# ML estimates for materials that may not exist

According to ML-DFT (r2SCAN), Sr7Ca16MgTe8O48 [P-1] has a r2SCAN gap without the coupling of 3.46 eV.
At the ML-DFT (r2SCAN) level, monoclinic C13H18BrNO [P21] shows a r2SCAN gap without the coupling of 3.97 eV.